Calculated results with some random noise added

Task: estimate the approximate HSE06 result for a H–Te defect pair (Hᵢ–Te_{As}) in CuAu-type InGaAs₂ (long-range-ordered alloy) (remark: the host may rearrange around Te_As–H_i(0)).
Answer: pair binding energy for neutral defects (energy released on pairing) 0.45 eV

Q: What does approximate HSE06 give for a W–Sr defect pair (W_{Hf}–Sr_{Hf}) in monoclinic HfO₂ (space group P2₁/c)?
A: The (-1/-2) defect level above the top of the valence band is 3.7 eV.

Task: estimate the approximate HSE06 result for a Si–P defect pair (Si_{In}–P_{In}) in cubic InP (space group F4̄3m).
Answer: pair binding energy for (P_{In}-Si_{In})[+1] from P_{In}[0] + Si_{In}[+1] (energy released on pairing) 0.51 eV

Q: What does approximate HSE06 give for a Ti–Ca defect pair (Ti_{Zr}–Ca_{Zr}) in m-ZrO₂ (remark: the host may rearrange around Ca_Zr–Ti_Zr(+1); a lower state of Ca_Zr–Ti_Zr(+1) may be missing; the host may rearrange around Ca_Zr–Ti_Zr(0))?
A: The (+1/0) defect level below the bottom of the conduction band is 4.46 eV.

Task: estimate the approximate HSE06 result for a H–vacancy defect pair (Hᵢ–v_{Zr}) in hafnium zirconium oxide (HfZrO₄) (space group Pc) (long-range-ordered alloy) (remark: v_Zr can rearrange into a lower defect).
Answer: pair binding energy for (v_{Zr}-Hᵢ)[-3] from v_{Zr}[-4] + Hᵢ[+1] (energy released on pairing) 2.48 eV

Task: estimate the approximate HSE06 result for a Mg–Ge defect pair (Mg_{Ga}–Ge_{Ga}) in wurtzite GaN (space group P6₃mc).
Answer: pair binding energy for EF at midgap (energy released on pairing) 0.59 eV

Q: What does approximate HSE06 give for C on S's site next to C on S's site in 2H-MoS2 (space group P63/mmc)?
A: The (-1/-2) defect level above the top of the valence band is 1.07 eV.

Q: What does approximate HSE06 give for a Be–Be defect pair (Be_{Si}–Be_{Si}) in 4H-SiC (remark: Be_Si–Be_Si can rearrange into a lower defect)?
A: The (-2/-3) defect level above the top of the valence band is 1.51 eV.

Q: What does approximate HSE06 give for a vacancy–Sc defect pair (v_{O}–Sc_{Ce}) in ceria (CeO₂) (space group Fm3̄m) (remark: a lower state of Sc_Ce–v_O(0) may be missing)?
A: The (+1/0) defect level above the top of the valence band is 2.51 eV.

Q: What does approximate HSE06 give for a vacancy–Si defect pair (v_{Al}–Si_{Al}) in alpha-Al₂O₃ (remark: Si_Al–v_Al(+2) can rearrange into a lower defect; the host may rearrange around Si_Al–v_Al(+2); Si_Al–v_Al can rearrange into a lower defect)?
A: The (+2/+1) defect level above the top of the valence band is 0.14 eV.

Task: estimate the approximate HSE06 result for As on Si's site next to interstitial Si in diamond cubic Si (space group Fd-3m) (remark: As_Si–Si_i(-1) has rearranged away from the named sites).
Answer: pair binding energy for EF at the CBM (energy released on pairing) 1.25 eV

Task: estimate the approximate HSE06 result for Co diffusing interstitially in lithium tantalum oxide (LiTaO₃) (space group R3c) (rhombohedral, triply positive) (remark: At the highest saddle the closed shell isn't the lowest electronic state; If the spin changes on the way, to 2 unpaired electrons, the barrier in r2SCAN could be as low as 1.93 eV; If the spin changes on the way, to 2 unpaired electrons, the barrier in HSE06 could be as low as 1.76 eV; If the spin changes on the way, to 4 unpaired electrons, the barrier in r2SCAN in the smaller cell could be as low as 2.35 eV).
Answer: three-dimensional migration energy 3.3 eV

Q: What does approximate HSE06 give for a P–La defect pair (P_{Si}–La_{Hf}) in zircon-type HfSiO₄?
A: The pair binding energy for (La_{Hf}-P_{Si})[+1] from La_{Hf}[0] + P_{Si}[+1] (energy released on pairing) is -0.37 eV.

Q: What does approximate HSE06 give for La on Zr's site next to La on Zr's site in ZrSiO4 (space group I41/amd)?
A: The (-1/-2) defect level above the top of the valence band is 0.33 eV.

Q: What does approximate HSE06 give for N on Se's site next to a vacancy of W in 2H-WSe2 (space group P63/mmc)?
A: The (-2/-3) defect level above the top of the valence band is 1.02 eV.

Task: estimate the approximate HSE06 result for an Al–Al defect pair (Al_{Sn}–Al_{Sn}) in rutile SnO₂ (space group P4₂/mnm).
Answer: pair binding energy for (Al_{Sn}-Al_{Sn})[-2] from Al_{Sn}[-1] + Al_{Sn}[-1] (energy released on pairing) -0.19 eV